Machine-learning estimates for known or invented materials:

When ZrFeSi in Pnma is calculated with ML-r2SCAN (remark: without LO-TO splitting), the highest optical phonon frequency at Γ is 388 1/cm. We ran ML-r²SCAN+rVV10 on Mo-terminated molybdenum diboride (0001) (rhombohedral molybdenum diboride type) covered by osmium(0001) (remark: this method failed a lab check) and found that its work of separation (WoS) is 6.0 J m-2.